A fitted model's guesses for real and hypothetical materials (not simulated directly):

When the (31-1) surface of Ba2LaAg5S6 (C2/m) is calculated with ML-r²SCAN, the scalar surface stress ½ Tr f (positive if tensile) is 0.24 N/m.

When a (1 0 3) slab of tetragonal Si2TbV2 (#139) is calculated with ML-r²SCAN, the scalar surface stress ½ Tr f (positive if tensile) is 0.88 N/m.

We ran ML-r²SCAN on a (0 0 1) slab of orthorhombic As4Pt10Sc2Th (#25) and found that its scalar surface stress ½ Tr f (positive if tensile) is 1.46 N/m.

When the (010) surface of Ti6InBi2 (Ama2) is calculated with ML-r²SCAN, the scalar surface stress ½ Tr f (positive if tensile) is 1.23 N/m.

We ran ML-r²SCAN on the (010) surface of V5Si4 (Pnma) and found that its scalar surface stress ½ Tr f (positive if tensile) is 2.21 N/m.

We ran ML-r²SCAN on a (10-11) slab of hexagonal Ge3Sb3Y10 (#189) and found that its scalar surface stress ½ Tr f (positive if tensile) is 0.97 N/m.

When a (10-10) slab of hexagonal CaHgSn (#194) is calculated with ML-r²SCAN, the scalar surface stress ½ Tr f (positive if tensile) is 0.79 N/m.

When a (2 1 1) slab of cubic BaCrO3 (#221) is calculated with ML-r²SCAN, the scalar surface stress ½ Tr f (positive if tensile) is -0.36 N/m.